Output of a DFT surrogate for materials that may not exist (not calculations)

With ML-r2SCAN+rVV10, we obtain for amorphous silicon-antimony-selenium (35 at.% Si, 18 at.% Sb and 47 at.% Se) (remark: a learned potential made the glass) an average coordination number Z of 2.9.
With ML-r²SCAN, we obtain for cobalt-iron-niobium amorphous alloy (51 at.% Co, 34 at.% Fe and 15 at.% Nb) (remark: a learned potential made the glass) an average coordination number Z of 12.7.
With ML-r2SCAN+rVV10, we obtain for amorphous germanium-antimony-sulfur (15 at.% Ge, 26 at.% Sb and 59 at.% S) (remark: a learned potential made the glass) an average coordination number Z of 2.6.
With ML-r2SCAN+rVV10, we obtain for silver-germanium-arsenic amorphous alloy (82 at.% Ag, 13 at.% Ge and 5 at.% As) (remark: a learned potential made the glass) an average coordination number Z of 9.5.